Compound & Space group & Functional & Remark & Predicted energy gap [eV] \\
\hline
Sc2GaP & Cmcm & ML-HSE & - & 0.00 \\
TmNa$_{5}$S$_{4}$ & C2/m & ML-HSE & 4f levels left out & 3.49 \\
Na$_{3}$AsSeO$_{3}$·7H$_{2}$O & P2$_{1}$ & ML-HSE & - & 4.84 \\
C13H12N2O2 & Cc & ML-DD-RSH-CAM with spin-orbit coupling & - & 5.00 \\
MnZr4Te8 & C2/m & ML-HSE & - & 0.00 \\
Sc$_{3}$V$_{8}$CuP$_{6}$O$_{36}$ & I$\bar{4}$m2 & ML-HSE & - & 1.71 \\
K$_{4}$MnSe$_{4}$ & Pmma & ML-HSE & - & 0.24 \\
CsSnS4 & P4/nbm & ML-HSE & - & 2.07 \\
LiLu$_{2}$BiO$_{6}$ & P2$_{1}$/c & ML-HSE & - & 3.57 \\
Mg$_{5}$TeSe$_{2}$S$_{2}$ & Pmc2$_{1}$ & ML-HSE & - & 3.09 \\
Ag2Fe2SeS3 & C2 & ML-GW (G0W0@r2SCAN) & - & 1.18 \\
LiAl(CN$_{2}$)$_{2}$ & P4$_{2}$/nnm & ML-HSE & - & 4.62 \\
Ce6Cu2ZrO16 & Fddd & ML-HSE & - & 2.89 \\
AuInMoS$_{4}$ & P2$_{1}$ & ML-HSE & - & 1.56 \\
Ga$_{16}$Al$_{15}$Si$_{2}$As$_{31}$ & R3m & ML-HSEsol & - & 1.05 \\
Rb$_{2}$PuCl$_{6}$ & Cmc2$_{1}$ & ML-HSE & - & 2.71 \\
Zn2BeO3 & P-4m2 & ML-HSE & - & 3.51 \\
Ca2MgNP & Cmc21 & ML-DD-r2SCANH with spin-orbit coupling & - & 2.47 \\
Ca$_{2}$Pb$_{5}$O$_{9}$Cl·H$_{2}$O & P1 & ML-HSE & - & 2.62 \\
CsCuThS$_{3}$ & Cmcm & ML-HSE & - & 2.95 \\
Li$_{2}$TbSbTe$_{4}$ & P2/m & ML-HSE & 4f levels left out & 1.44 \\
Ag$_{6}$In$_{2}$S & R$\bar{3}$m & ML-HSE & - & 0.00 \\
nickel(II) metaphosphate & C2/c & ML-HSE & - & 6.00 \\
K$_{2}$PbI$_{4}$ & Cmmm & ML-HSE & - & 3.76 \\
Co$_{5}$Al$_{2}$GeB$_{2}$ & Cmmm & ML-HSE & - & 0.00 \\
MnSiTeO$_{6}$ & P$\bar{3}$1c & ML-HSE & - & 3.98 \\
Sb$_{3}$Pd$_{6}$Pt$_{3}$Se$_{8}$S$_{4}$ & I$\bar{4}$m2 & ML-HSE & - & 0.00 \\
Mn$_{3}$Nb$_{2}$O$_{8}$ & Cmce & ML-HSE & - & 3.85 \\
Na$_{4}$Y$_{12}$SiGe$_{3}$Se$_{12}$ & I4$_{1}$32 & ML-HSE & - & 0.00 \\
Y$_{4}$Cd$_{3}$Hg$_{3}$S$_{6}$O$_{6}$ & P1 & ML-GW (G0W0@HSE06) & - & 2.67 \\
BaCaSc$_{4}$O$_{8}$ & Imm2 & ML-HSEsol & - & 4.92 \\
Pr2PbSi2Se8 & Cc & ML-HSE & 4f levels left out & 2.57 \\